Surrogate-model predictions

{"compound": "fcc palladium(111) with a tetragonal niobium tetratelluride (100) overlayer", "method": "surrogate r²SCAN+rVV10", "separation work [J m-2]": 1.8}
{"compound": "hexagonal vanadium phosphide (10-10) with a tetragonal tantalum dioxide (110) overlayer", "method": "surrogate r²SCAN+rVV10", "separation work [J m-2]": 1.3}
{"compound": "rhombohedral lanthanum aluminate (10-14) with an orthorhombic Pd3B(001) overlayer", "method": "surrogate r²SCAN+rVV10", "remark": "this method failed a lab check: work of separation", "separation work [J m-2]": 1.7}
{"compound": "double perovskite tricalcium tungstate (10-1) with an orthorhombic vanadium monoboride (001) overlayer", "method": "surrogate r²SCAN+rVV10", "remark": "this method failed a lab check: work of separation", "separation work [J m-2]": 1.9}
{"compound": "hexagonal molybdenum monocarbide (10-10) with a cubic ScPt3(111) overlayer", "method": "surrogate r²SCAN+rVV10", "separation work [J m-2]": 4.1}
{"compound": "monoclinic CuAl(11-2) with an orthorhombic chromium monoboride (010) overlayer", "method": "surrogate r²SCAN+rVV10", "separation work [J m-2]": 3.9}
{"compound": "P21/m TaSe3(001) on Fd-3m Ti2C(110)", "method": "surrogate r²SCAN+rVV10", "separation work [J m-2]": 3.5}
{"compound": "tetragonal cadmium germanium arsenide (100) with a cubic cadmium sulfide (100) overlayer", "method": "surrogate r²SCAN+rVV10", "separation work [J m-2]": 1.5}
{"compound": "Fm-3m InTe(100) on Fm-3m DyH2(110)", "method": "surrogate r²SCAN+rVV10", "separation work [J m-2]": 1.2}
{"compound": "strontium(111) on orthorhombic perovskite-type yttrium orthoaluminate (001)", "method": "surrogate r²SCAN+rVV10", "remark": "this method failed a lab check: a work of adhesion's change between two substrates", "ideal work of separation (W_sep) [J m-2]": 1}
{"compound": "marcasite-type copper diselenide (010) with a NiAs-type rhodium monotelluride (10-11) overlayer", "method": "surrogate r²SCAN+rVV10", "separation work [J m-2]": 1.2}
{"compound": "Pm-3m RbAu(100) on C2/m Al2O3(100)", "method": "surrogate r²SCAN+rVV10", "separation work [J m-2]": 0.4}
{"compound": "tetragonal strontium disulfide (100) with a monoclinic Ba2Bi2O5(100) overlayer", "method": "surrogate r²SCAN+rVV10", "separation work [J m-2]": 1}
{"compound": "orthorhombic Pd3Te2(010) with a tetragonal Ir3Si(101) overlayer", "method": "surrogate r²SCAN+rVV10", "separation work [J m-2]": 2.6}
{"compound": "cubic rubidium iodide (110) with an orthorhombic platinum dioxide (010) overlayer", "method": "surrogate r²SCAN+rVV10", "separation work [J m-2]": 0.4}
{"compound": "Al(111) on YB-ended YB2(11−21) (aluminium diboride structure)", "method": "surrogate r²SCAN+rVV10", "remark": "this method has passed no lab check, and failed one on pairs that react", "ideal work of separation (W_sep) [J m-2]": 2.3}
{"compound": "cubic lead sulfide (111) with a hexagonal molybdenum ditelluride (0001) overlayer", "method": "surrogate r²SCAN+rVV10", "separation work [J m-2]": 0.3}
{"compound": "hexagonal Ru7B3(0001) with a hexagonal Hf5Si3(0001) overlayer", "method": "surrogate r²SCAN+rVV10", "separation work [J m-2]": 5.7}
{"compound": "γ′-Cu3Al(021) with a trigonal discandium carbide (01-11) overlayer", "method": "surrogate r²SCAN+rVV10", "separation work [J m-2]": 2.5}
{"compound": "β-Ta2N(0001) with a hexagonal Nb4AlC3(0001) overlayer", "method": "surrogate r²SCAN+rVV10", "separation work [J m-2]": 5.9}
{"compound": "Imma BaPbO3(110) on R-3m CsICl2(01-12)", "method": "surrogate r²SCAN+rVV10", "separation work [J m-2]": 0.3}
{"compound": "cubic lithium bromide (110) with a cubic ZrRu(110) overlayer", "method": "surrogate r²SCAN+rVV10", "remark": "this method failed a lab check: work of separation", "separation work [J m-2]": 0.9}
{"compound": "Fm-3m Rh(111) on I4/mcm V5Si3(101)", "method": "surrogate r²SCAN+rVV10", "separation work [J m-2]": 5.5}
{"compound": "tetragonal pentamolybdenum trisilicide (101) with a tetragonal NbPd3(112) overlayer", "method": "surrogate r²SCAN+rVV10", "separation work [J m-2]": 4.2}
{"compound": "cubic lanthanum aluminate (110) with an orthorhombic Pd3S(001) overlayer", "method": "surrogate r²SCAN+rVV10", "remark": "this method failed a lab check: work of separation", "separation work [J m-2]": 1.2}
{"compound": "cubic Cu3Au(100) with a hexagonal tungsten mononitride (10-10) overlayer", "method": "surrogate r²SCAN+rVV10", "separation work [J m-2]": 2.6}
{"compound": "silver(111) on B-terminated aluminium diboride-type magnesium diboride (0001)", "method": "surrogate r²SCAN+rVV10", "remark": "this method has passed no lab check, and failed one on pairs that react", "ideal work of separation (W_sep) [J m-2]": 2.7}
{"compound": "rhombohedral RbNdS2(10-14) with an orthorhombic titanium monosilicide (110) overlayer", "method": "surrogate r²SCAN+rVV10", "remark": "this method failed a lab check: work of separation", "separation work [J m-2]": 0.8}
{"compound": "rhombohedral barium hexafluorotitanate (10-10) with a tetragonal Zr3GeO8(001) overlayer", "method": "surrogate r²SCAN+rVV10", "separation work [J m-2]": 1.1}
{"compound": "hexagonal hafnium(0001) with a cubic dysprosium dihydride (111) overlayer", "method": "surrogate r²SCAN+rVV10", "separation work [J m-2]": 2.3}
{"compound": "hexagonal strontium(0001) with a hexagonal rhenium(0001) overlayer", "method": "surrogate r²SCAN+rVV10", "separation work [J m-2]": 2.3}
{"compound": "rhombohedral CuRhO2(10-14) with a tetragonal Ti5Si4(100) overlayer", "method": "surrogate r²SCAN+rVV10", "remark": "this method failed a lab check: work of separation", "separation work [J m-2]": 4.3}